| Formula | Space group | Method | Remark | Maximum zone-center phonon frequency (no LO-TO splitting) [1/cm] |
|---|---|---|---|---|
| Sm3NiSnS7 | P6_3, No. 173 | ML-r²SCAN | without LO-TO splitting | 377 |
| Sc5AgHg2 | I4/mcm, No. 140 | ML-r²SCAN | without LO-TO splitting | 241 |
| Pt3Pd4Sb4 | I-42m, No. 121 | ML-r²SCAN | without LO-TO splitting | 202 |
| Y3CrCo4O9 | P4/nbm, No. 125 | ML-r²SCAN | without LO-TO splitting | 664 |
| Bi2Cu2HfS5 | C2/m, No. 12 | ML-r²SCAN | without LO-TO splitting | 329 |
| KNaAl2S4 | Pmn2_1, No. 31 | ML-r²SCAN | without LO-TO splitting | 506 |
| FeZrF7 | Cmme, No. 67 | ML-r2SCAN+U | without LO-TO splitting | 674 |
| S5In4Sb6 | Pmmn, No. 59 | ML-r2SCAN+rVV10 | without LO-TO splitting | 310 |
| ZnFe2V3O11 | P-1, No. 2 | ML-r2SCAN+U | without LO-TO splitting | 944 |
| NaCrAs2O7 | C2, No. 5 | ML-r2SCAN+U | without LO-TO splitting | 950 |
| Ra3SiB18 | P-1, No. 2 | ML-r²SCAN | without LO-TO splitting | 1121 |
| CoRh2Pt3 | P21/m | ML-r²SCAN | without LO-TO splitting | 227 |
| Zr3Ni3Bi4 | I-43d, No. 220 | ML-r²SCAN | without LO-TO splitting | 231 |
| MnNb | Fm-3m, No. 225 | ML-r²SCAN | without LO-TO splitting | 216 |
| Na2SmLuTi4O12 | P-1, No. 2 | ML-r2SCAN+U | without LO-TO splitting | 823 |
| Li3B20 | Cmmm, No. 65 | ML-r²SCAN | without LO-TO splitting | 1269 |